Calculated results with some random noise added

| crystal | symmetry | system | method | remark | result |
|---|---|---|---|---|---|
| α-quartz SiO2 | P3221 | C on O's site next to N on O's site | approximate HSE06 | - | transition level above valence band (+1/0) 3.86 eV |
| orthorhombic HfO2 | Pca21 | scandium–strontium complex (Sc_{Hf}–Sr_{Hf}) | approximate HSE06 | - | binding energy (positive if they attract) (Sc_Hf(0) + Sr_Hf(0) → Sc_Hf–Sr_Hf(0)) 0.53 eV |
| hafnon (HfO4Si) | - | yttrium–vacancy complex (Y_{Hf}–Vac_{O}) | approximate HSE06 | - | binding energy (positive if they attract) (Y_Hf(-1) + v_O(-2) → Y_Hf–v_O(-3)) -1.09 eV |
| rhombohedral perovskite AlLaO3 | - | magnesium–vacancy complex (Mg_{Al}–Vac_{La}) | approximate HSE06 | the host may rearrange around Mg_Al–v_La(+1); a lower state of Mg_Al–v_La(+1) may be missing | binding energy (positive if they attract) (Fermi level at the valence band's top) 1.34 eV |
| HfZrO4 | Pc | Mg on Hf's site next to Ta on Hf's site, an ordered alloy | approximate HSE06 | the host may rearrange around Mg_Hf–Ta_Hf(+1); the host may rearrange around Mg_Hf(0) | binding energy (positive if they attract) (Mg_Hf(0) + Ta_Hf(+1) → Mg_Hf–Ta_Hf(+1)) 0.01 eV |
| TiO2 | P42/mnm | vanadium migration by the interstitial mechanism, rutile, charge +5 | approximate r²SCAN | In r2SCAN a form with the displaced host atom further from the guest, or the host further rearranged, lies up to 0.3 eV below the lowest compact form | migration barrier (along [0 0 1]) 0.37 eV |
| zincblende BN | - | vacancy-assisted diffusion of substitutional arsenic on nitrogen sites, q = +1 | approximate HSE06 | - | migration barrier (in all three dimensions) 7.19 eV |
| 3C-CSi | - | Fe_{i} diffusion, q = +2 | approximate r²SCAN | At the highest saddle the closed shell isn't the lowest electronic state; If the spin changes on the way, to 4 unpaired electrons, the barrier in r2SCAN could be as low as 2.76 eV; If the spin changes on the way, to 4 unpaired electrons, the barrier in HSE06 could be as low as 2.55 eV; If the spin changes on the way, to 2 unpaired electrons, the barrier in r2SCAN in the smaller cell could be as low as 2.86 eV | migration barrier (in all three dimensions) 3.61 eV |